# Neural-network predictions (not simulated directly)

Q: What does ML-DD-RSH-CAM give for a substitutional Ca impurity at the Ag site in ordered Ta0.5Nb0.5Ag3F8 (space group Pm) (remark: further charges may be stable)?
A: The (-1/0) defect level above the top of the valence band is 5.28 eV.

Q: What does ML-r²SCAN with HSE06 band edges give for a P antisite on the Tl site in B3TlP4 (space group I-42m) (remark: further charges may be stable)?
A: The (-1/0) defect level above the top of the valence band is 0.95 eV.